Estimates for ideal, clean interfaces

ML-r²SCAN+rVV10 predicts that RuAl(110) on Si3N4(10−10) (α-silicon nitride structure) (remark: this method failed its lab check) has a work of separation (WoS) of 2.7 J m-2.